Estimated by a model fitted to DFT

[ML-estimated r2SCAN+rVV10] cubic Mo3Si(100) grown on α-Al(111): interface separation energy = 3.9 J m-2
[ML-estimated r2SCAN+rVV10] orthorhombic Ir2Si(001) grown on tetragonal CuGaS2(101) (remark: this method failed a lab check: work of separation): interface separation energy = 1.7 J m-2